Formula	Symmetry	Case	Theory	Remark	Result
ordered Mg0.75Zn0.25Se	I-42m, No. 121	-	ML-r²SCAN	-	static dielectric constant κ 7.3
Ba2SrY6F24	Pa-3, No. 205	-	ML-HSE	-	electronic contribution to the dielectric constant 2.42
a-SiO2/a-HfO2 heterostructure with a ternary oxide interlayer of 75 cation% Ga and 25 cation% Tl	-	-	ML-r²SCAN	a learned potential made the glass; this method failed a lab check; the HfO2 is largely crystalline	ΔVt -0.350 V
Ni4CTe2Se	P2/m	-	ML-HSE	-	estimated electronic band gap 0.00 eV
Rh(111)/single-layer BiOI junction	-	-	ML-r²SCAN+rVV10	-	unrelaxed work of separation W_sep 0.82 J/m^2
Ba2Al2Ge4O13(021) slab	Cmc21, No. 36	-	ML-r²SCAN	-	E_vac − E_VBM 5.83 eV
Pt	Pm-3n	dilute La solute	ML-r²SCAN	-	dissolution energy from the elemental solute -2.61 eV
Tl2NpLuS4	P2/m	-	ML-r²SCAN+rVV10	-	estimated electronic band gap 0.94 eV
RhSeCl	F-43m	-	ML-r²SCAN	-	formation energy -0.71 eV atom⁻¹
ordered Mg0.125Zn0.875Se	F-43m, No. 216	Mg diffusing interstitially, ion charge: 2, path: the easiest	ML-r²SCAN on a learned potential's paths	-	diffusion barrier 0.80 eV
ScVO4 (scandium vanadate)	Pmma, No. 51	Sc antisite on the vanadium site (Sc_V), growth conditions giving the lowest defect formation energy	ML-r²SCAN with HSE06 band edges	further charges may be stable	E_form (E_F at midgap) 3.01 eV
Sr2Mg(CO3)3	P31c, No. 159	-	ML-r²SCAN	-	isotopically pure average lattice thermal conductivity at room temperature (r2SCAN, BTE) 1.37 W m⁻¹ K⁻¹
Rb2S3(110)/hexagonal MoS2(0001) heterostructure	-	-	ML-r²SCAN+rVV10 with HSE06 band edges	-	VBO (Rb2S3 − MoS2) 0.59 eV
NaAlP2O7 (sodium aluminium diphosphate)	P21/c, No. 14	-	ML-r²SCAN	-	static dielectric constant κ 6.7
C16H14N2O(10-1) slab	P-1, No. 2	-	ML-r²SCAN+rVV10	-	E_vac − E_VBM 5.14 eV
K4Rb4U8Sn3O21	Fm-3m, No. 225	-	ML-HSE	-	estimated electronic band gap 1.19 eV